Surrogate-model predictions

When the hexagonal Tc (0001)/body-centered cubic Na (111) interface is calculated with ML-r2SCAN+rVV10, the interface separation energy is 1.51 J m-2.

We ran ML-r2SCAN+rVV10 on the hexagonal AuSn (10-11)/tetragonal CoGa3 (100) interface and found that its interface separation energy is 1.8 J m-2.

When the trigonal Sc2C (0001)/cubic CrN (100) interface is calculated with ML-r2SCAN+rVV10 (remark: this method failed a lab check: work of separation), the interface separation energy is 2.89 J m-2.

When Ibam V6Si5(110) on Fd-3m TiW(100) [bcc (100)] is calculated with ML-r2SCAN+rVV10, the interface separation energy is 4.53 J m-2.

When the orthorhombic MoGe2 (100)/TiSi2 (010) [Cmcm] interface is calculated with ML-r2SCAN+rVV10, the interface separation energy is 3.16 J m-2.

We ran ML-r2SCAN+rVV10 on the orthorhombic WP2 (021)/tetragonal CuGaS2 (101) interface (remark: this method failed a lab check: work of separation) and found that its interface separation energy is 0.88 J m-2.

When the γ-Ni (111)/cubic RuAl (110) interface is calculated with ML-r2SCAN+rVV10, the interface separation energy is 4.27 J m-2.

When the cubic YNiBi (110)/trigonal CuScS2 (11-20) interface is calculated with ML-r2SCAN+rVV10, the interface separation energy is 1.56 J m-2.